compound	theory	remark	estimated band gap Eg including band-tail states [eV]
amorphous Si67Y33 oxynitride with 40% N	ML-DFT-r2SCAN	a learned potential made the glass	3.5